Output of a DFT surrogate for possibly hypothetical materials (not simulated directly):

PdP2 in R-3m by ML-r²SCAN -> average linear thermal expansion coefficient at 300 K 5.9 10⁻⁶/K
RuSrZnO<sub>4</sub> in No. 74 by ML-r2SCAN+U -> estimated E<sub>g</sub> 0.38 eV
PdMgSc in No. 63 by ML-r²SCAN -> shear modulus of elasticity 32.4 GPa
Cmc21 Sr2Nb2O7(010) on P63/mmc WSe2(0001) by ML-r2SCAN+rVV10 with HSE06 band edges -> band offset VBM(film) − VBM(substrate) -2.51 eV
ZrSi<sub>2</sub>/In<sub>2</sub>AsP(001) by ML-r²SCAN -> interface energy -0.19 J m⁻²
AlFe<sub>2</sub>Si<sub>2</sub> in No. 164 by ML-r²SCAN -> average linear thermal expansion coefficient at 300 K 9.4 10⁻⁶/K
amorphous SiO<sub>2</sub>/HfO<sub>2</sub> interface modified by an oxide layer of 50 at.% Be and 50 at.% Mg on a cation basis by ML-r²SCAN (remark: a learned potential made the glass; this method failed a lab check; the HfO2 is largely crystalline) -> gate threshold voltage shift -0.148 V
GaAs(100) (F-43m) deposited on Cu<sub>2</sub>CdSnS<sub>4</sub>(001) (I-42m) by ML-r2SCAN+rVV10 (remark: this method failed a lab check) -> work of separation per unit area 1.40 J m⁻²
MgPd/α-Ga<sub>2</sub>O<sub>3</sub>(11-20) by ML-r2SCAN with HSE06 band edges (remark: this method failed a lab check) -> E<sub>c</sub> − E<sub>F</sub> at the interface 0.49 eV
PtFe<sub>2</sub>S<sub>4</sub> in No. 115 by ML-r2SCAN+rVV10 -> ΔH<sub>f</sub> -0.43 eV per atom
BaMg<sub>2</sub>As<sub>2</sub>(0001) (P-3m1) grown on GaAs(110) (F-43m), fit 3 by ML-r2SCAN+rVV10 with HSE06 band edges -> band offset VBM(film) − VBM(substrate) -0.29 eV
amorphous La41Ti36Zr23 oxide by ML-r2SCAN with HSE06's shift (remark: a learned potential made the glass; this method failed a lab check) -> estimated optical band gap E<sub>g</sub> from the Tauc plot 4.58 eV
Yb<sub>3</sub>Si<sub>5</sub>/AlN(0001) by ML-r2SCAN with HSE06 band edges (remark: this method failed a lab check) -> E<sub>c</sub> − E<sub>F</sub> at the interface 2.39 eV
Pt2InH2 in P-3m1, (10-10) surface by ML-r²SCAN -> electron work function 4.52 eV
CoSn<sub>2</sub>(101) (I4/mcm) deposited on SrCuAs(0001) (P6<sub>3</sub>/mmc) by ML-r2SCAN+rVV10 (remark: this method failed a lab check) -> work of separation per unit area 1.09 J m⁻²
KNbO<sub>3</sub>/AgNbO<sub>3</sub> interface grown on SrTiO<sub>3</sub>(001) by an ML model of a dielectric-dependent hybrid + SOC (remark: this method failed a lab check) -> band offset VBM(first layer) − VBM(second layer) -0.87 eV
R-3m SnSb2Te4(0001) on Fd-3m HfW2(100) by ML-r2SCAN+rVV10 (remark: this method failed a lab check) -> work of separation per unit area 2.91 J m⁻²
ZrRu(110) (Pm-3m) deposited on Mo<sub>2</sub>C(010) (Pbcn) by ML-r2SCAN+rVV10 (remark: this method failed a lab check) -> work of separation per unit area 4.53 J m⁻²
KSc3N4 in P63/mmc by ML-r²SCAN -> ΔH<sub>f</sub> -1.49 eV per atom
Be<sub>2</sub>La<sub>2</sub>Ba in No. 157 by ML-r²SCAN -> Drude plasma energy ħΩ_p 2.36 eV
Pd<sub>2</sub>BiH<sub>7</sub> in No. 65, (001)-oriented surface by ML-r²SCAN -> electron work function 4.39 eV
a-Si<sub>0.96</sub>Al<sub>0.04</sub>O<sub>1.98</sub> by ML-r2SCAN+rVV10 (remark: a learned potential made the glass) -> formation energy per atom -2.98 eV per atom
InAg<sub>3</sub>H<sub>6</sub> in No. 5 by ML-r2SCAN+rVV10 -> ΔH<sub>f</sub> 0.17 eV per atom
ZnPtRhCa<sub>2</sub> in No. 44 by ML-r²SCAN -> shear modulus of elasticity 35.4 GPa
Cu(100)/ML WS<sub>2</sub> by ML-r2SCAN+rVV10 with HSE06 band edges (remark: this method failed a lab check) -> E<sub>c</sub> − E<sub>F</sub> at the interface 0.64 eV
bilayer InGaS<sub>3</sub> by ML-r2SCAN+rVV10 (remark: this method failed a lab check) -> separation energy per unit area 0.259 J m⁻²
bilayer In<sub>2</sub>Se<sub>5</sub> by ML-r2SCAN+rVV10 (remark: this method failed a lab check) -> separation energy per unit area 0.317 J m⁻²
Sc3Zn3C in Fd-3m by ML-r²SCAN -> electrical resistivity at 300 K 123 μΩ·cm
Pt<sub>10</sub>Co<sub>2</sub>Al<sub>3</sub>La<sub>10</sub>F<sub>15</sub> in No. 123 by ML-r²SCAN -> K<sub>0</sub> 116 GPa
Mg2PtAl in F-43m, neutral Pt vacancy, Pt-rich by ML-r²SCAN -> energy of formation 2.99 eV
RhLa<sub>3</sub>O<sub>6</sub> in No. 36 by ML-HSE06 -> estimated E<sub>g</sub> 2.40 eV
a-Al<sub>2</sub>O<sub>3</sub>-SiO<sub>2</sub>-Y<sub>2</sub>O<sub>3</sub> (32.3 mol% Al<sub>2</sub>O<sub>3</sub> and 21.5 mol% Y<sub>2</sub>O<sub>3</sub>, balance SiO<sub>2</sub>) by ML-HSE06 (remark: a learned potential made the glass) -> estimated E<sub>g</sub> including tail states 5.56 eV